Machine-learning estimates, not calculations

ML-estimated r2SCAN+rVV10 gives orthorhombic Bi2SiO5(100) covered by tetragonal TaP(001) (remark: this method failed a lab check: work of separation) a work of separation of 3.65 J/m².

ML-estimated r2SCAN+rVV10 predicts that hexagonal YSi2(11-20) covered by hexagonal Be(10-11) has a work of separation of 1.95 J/m².